All results below come from a machine-learned surrogate that estimates what the named method would give; none is a calculation or measurement. Some random noise has been added.

For the La/Si(001) heterointerface hosting substitutional Ge on the Si site (remark: an idealized interface), the interface segregation energy (referenced to the dopant inside the semiconductor, negative if the best interface site attracts it) expected from estimated r²SCAN is about -0.3 eV.
The short answer is that the estimated r²SCAN segregation energy (final minus initial energy as the dopant leaves the semiconductor interior for the best interface site) for the Al2O3/Si3Ge(001) interface with a single W interstitial (remark: an idealized interface; a learned potential made the glass) is 0.2 eV.
For reference, the estimated r²SCAN dopant segregation energy (best interface site relative to the semiconductor interior, negative if the interface is preferred) for an interstitial Hf atom where Nb (bcc) meets SiGe(110) (remark: an idealized interface) is -3.8 eV.
Within estimated r²SCAN, the interfacial segregation energy for an extra Hf atom between lattice sites at the junction of Pb and Si(001) (remark: an idealized interface) comes to -1.6 eV.
With the estimated r²SCAN functional, the interface segregation energy for Be substituting for Si at the interface of Lu3Si5 on Si(111) (remark: an idealized interface) works out to -1.2 eV.
Note that the estimated r²SCAN bulk-to-interface segregation energy for Ti at an interstitial site where PtZn (relaxed from COD 1522602) meets Si(001) (remark: an idealized interface) is about -2.0 eV.
In the estimated r²SCAN description of an extra N atom between lattice sites at the Si(111) face beneath a layer of VCoSi (relaxed from COD 8102916) (remark: an idealized interface), the segregation energy (final minus initial energy as the dopant leaves the semiconductor interior for the best interface site) is -1.8 eV.
Going by estimated r²SCAN, the dopant segregation energy for interstitial F in the interfacial region of BaGe6/Si(001) (remark: an idealized interface) should be -2.8 eV.
In the estimated r²SCAN description of interstitial B where Ru (hcp) meets Si(111) (remark: an idealized interface), the segregation energy (final minus initial energy as the dopant leaves the semiconductor interior for the best interface site) is -2.5 eV.
Estimated r²SCAN | a single Ru interstitial at an interface site in the Zr5Si3/Si(111) stack (remark: an idealized interface) | interface segregation energy (referenced to the dopant inside the semiconductor, negative if the best interface site attracts it) | -3.21 eV
Note on Sn occupying one Si site at an interface site in the BaSi/Si(001) stack (remark: an idealized interface): minimum segregation energy (interface minus semiconductor interior, at the most favourable site) with estimated r²SCAN is about -1.6 eV.
In the estimated r²SCAN description of As substituting for Si at the SiGe3(001) face beneath a layer of ZrO1.71N0.19 (remark: an idealized interface; a learned potential made the glass), the dopant segregation energy is -0.6 eV.
